Machine-learning estimates, not calculations

Calculations on YNi₂ (100) covered by Zr₃O (10-11) with ML-predicted r2SCAN+rVV10 yield a work of separation of 3.39 J/m².
Calculations on Li₂Se (111) covered by K (110) with ML-predicted r2SCAN+rVV10 (remark: this method failed a lab check: work of separation) yield a work of separation of 0.29 J/m².
With ML-predicted r2SCAN+rVV10, we obtain for Hf₂Ge (112) covered by IrSi (010) a work of separation of 3.7 J/m².
Calculations on bcc W (110) covered by PdSi (011) with ML-predicted r2SCAN+rVV10 yield a work of separation of 3.82 J/m².
With ML-predicted r2SCAN+rVV10, we obtain for Sn (110) covered by PtTe₂ (0001) a work of separation of 0.63 J/m².
With ML-predicted r2SCAN+rVV10, we obtain for ScAlCO (10-11) covered by Cu (100) (remark: this method failed a lab check: work of separation) a work of separation of 2.02 J/m².
With ML-predicted r2SCAN+rVV10, we obtain for Pnnm FeAs2(010) on I-42m Ag2ZnSnS4(001) a work of separation of 0.55 J/m².
With ML-predicted r2SCAN+rVV10, we obtain for MgBe₂N₂ (10-11) covered by IrGe (011) (remark: this method failed a lab check: work of separation) a work of separation of 1.06 J/m².
With ML-predicted r2SCAN+rVV10, we obtain for Cu₂ZnSiS₄ (010) covered by Cr (100) (remark: this method failed a lab check: work of separation) a work of separation of 1.45 J/m².
Calculations on Mo₂N (100) covered by Pt (100) with ML-predicted r2SCAN+rVV10 yield a work of separation of 4.29 J/m².
Calculations on PaIr₃ (111) covered by MoN (11-20) with ML-predicted r2SCAN+rVV10 yield a work of separation of 4.25 J/m².
With ML-predicted r2SCAN+rVV10, we obtain for Pm-3n Mo3Ge(100) on Ia-3 Sc2O3(100) (remark: this method failed a lab check: work of separation) a work of separation of 1.9 J/m².